A fitted model's guesses for real and hypothetical materials

compound	space group	functional	ionic permittivity
Sr4LaYSb2O12	P21/c	ML-r2SCAN	15